Q: What does ML-r²SCAN+U give for MoGeP3O11 (R-3c) (at 300 K)?
A: The median phonon lifetime (heat-carrying modes) is 13 ps.

Q: What does ML-r²SCAN+rVV10 give for K6MnSe4 (P63mc) (at 300 K)?
A: The median phonon lifetime (heat-carrying modes) is 10 ps.

Q: What does ML-r²SCAN+rVV10 give for Mg3ZnSe4 (P-43m) (at 300 K)?
A: The median phonon lifetime (heat-carrying modes) is 45 ps.

Task: estimate the ML-r2SCAN result for La2RaTiO6 (R-3) (at 300 K).
Answer: median phonon lifetime (heat-carrying modes) 2.5 ps